Source of all values: a machine-learned model estimating the named method's output, not calculations or measurements. Some random noise has been added.

With estimated HSE06, the complex binding energy (sum of the two neutral formation energies minus that of the neutral pair) for Bi occupying one O site in the first coordination shell of one Mo atom in an interstitial position in monoclinic HfO2 is 2.92 eV.
With exchange and correlation described by estimated HSE06, the neutral complex binding energy for a defect pair in Ge with a vacant lattice site next to one W atom in place of a host Ge atom is 1.7 eV.
Method: estimated HSE06; property: neutral-pair binding energy (positive when the pair is more stable than its separate neutral parts); structure: rock-salt MgO containing Y at a site normally held by Mg and the O vacancy as nearest neighbours; value: 0.43 eV.
The table lists the estimated HSE06 pair binding energy for Ga at a site normally held by Ce immediately neighbouring the N-on-O substitution in CeO2 (remark: all defects neutral) as 0.1 eV.
The segregation energy (best interface site versus semiconductor bulk, negative values favour pile-up) for amorphous Ti0.8Si0.2O2 on SiGe(001) with interstitial Ni at the interface (remark: an idealized interface; a learned potential made the glass), according to estimated r2SCAN, is -0.2 eV.
Entry for the nearest-neighbour configuration of one Mn atom in place of a host Si atom and P on the Si sublattice in SiGe, ordered as zinc blende (the real alloy is random): estimated HSE06 pairing energy (isolated neutral defects minus neutral pair, positive if bound) = 1.9 eV.
Estimated HSE06 predicts the binding energy (separated minus paired, all defects neutral) for Ru substituting for Si and the Pt interstitial in adjacent positions in the SiGe (F-43m) lattice to be about 1.7 eV.
Estimated HSE06 | InGaAs2 with the Ni-on-Ga substitution sitting right next to Te at a site normally held by As | neutral-pair binding energy | about 0.60 eV
The estimated HSE06 prediction for the neutral-pair binding energy of a pair of adjacent defects in zircon, ZrSiO4 comprising an extra Li atom between lattice sites and the Sb-on-O substitution is about 2.44 eV.
